Crystal; Symmetry; Case; Method; Remark; Result
Sr3BiAs; Pmmn; (102) surface; an ML model of the study of adsorption in HSE06+D4 (starting from r2SCAN's structures); -; E_ads(O) from HSE06+D4 -0.70 eV
Sc3Ti15Nb3CuPd4; R-3m; (11-23) surface; ML-DFT-r2SCAN; -; surface energy 2.00 J/m2
LaNi2Sb2; P21/m; (10-1) surface; ML-DFT-r2SCAN; -; work function Φ 3.89 eV
Pd(111)/TiO2(101) (anatase structure) interface; -; -; ML-r2SCAN+rVV10 with HSE06 band edges; -; electron Schottky barrier 0.46 eV
a-La15.4Si11.7Al10.5O62.3; -; -; ML-DFT-r2SCAN; a learned potential made the glass; predicted E_gap (incl. tail states) 4.40 eV
Zn(0001)/WO3(010) (monoclinic tungsten trioxide structure) interface; -; -; ML-r2SCAN+rVV10 with HSE06 band edges; -; electron Schottky barrier 0.12 eV
Au; -; isolated W solute atom; ML-DFT-r2SCAN; -; heat of solution ΔH_sol from the pure element 2.44 eV
interface between Na and AlN(0001); -; -; ML-DFT-r2SCAN; -; interfacial energy σ 1.77 J/m2
Ba2MgAs2; Cmc21; Tm replacing Ba; ML-r2SCAN+rVV10 with HSE06 band edges; "further charges may be stable; 4f levels left out"; E(+1/0) - E_VBM 1.48 eV
Mg2TaPd9; P4/mmm; (102) surface; ML-DFT-r2SCAN; -; surface energy 1.73 J/m2
Ti2NbIr; Ama2; (113) surface; ML-DFT-r2SCAN; -; work function Φ 3.93 eV
double perovskite Sr2MgUO6; -; (011) surface; ML-r2SCAN+rVV10; -; surface energy 1.32 J/m2
Cmcm ZrTe5(010) on P63/mmc Hf(0001); -; -; ML-r2SCAN+rVV10; this method failed a lab check; work of separation 1.95 J/m2
CaMg3Zr6In4Fe2; Pmmm; -; ML-DFT-r2SCAN; without LO-TO splitting; ω_max(Γ) 299 cm^-1
Pt3Cd/HfSiO4 interface, interfacial oxygen 7 nm⁻²; -; -; ML-DFT-r2SCAN; "a learned potential made the glass; this method failed a lab check"; effective metal work function 6.04 eV
Cu5Ni7Sb3Ru; P-31m; -; ML-DFT-HSE06; -; predicted energy gap 0.00 eV
Y12Zr3Ti4FeAu3; Pmm2; -; ML-DFT (LDA); -; modulus of rigidity (G) 29.8 GPa
a-B0.325C0.566N0.108:H (17 at.% H, mass density 2.899 g cm⁻³); -; -; ML-r2SCAN+rVV10; a learned potential made the glass; ΔE_form 0.26 eV atom⁻¹
FeS2; Pa-3; -; ML-DFT-r2SCAN; -; clamped-ion permittivity ε∞ computed with the r2SCAN functional 14.3
Zr4VP; P4/mcc; -; ML-DFT-r2SCAN; without LO-TO splitting; ω_max(Γ) 309 cm^-1
Sc2Au4GeSi3; P-4m2; (112) surface; ML-DFT-r2SCAN; -; work function Φ 4.53 eV
Sr3GeO; Pnma; Sr_i diffusion, ion charge: 2, path: the easiest; ML-r2SCAN+rVV10 on a learned potential's paths; -; migration energy ΔEm 0.16 eV
a-Al20.4Ga12.9Ba8.3O58.3; -; -; ML-r2SCAN with HSE06's shift; "a learned potential made the glass; this method failed a lab check"; predicted band gap energy by the Tauc method 4.54 eV
β-In0.5Ga1.5O3/β-Al0.5Ga1.5O3 on β-Ga2O3(010); -; -; an ML model of a dielectric-dependent hybrid with spin–orbit coupling; this method failed a lab check; CBO (second layer relative to the first layer) 0.97 eV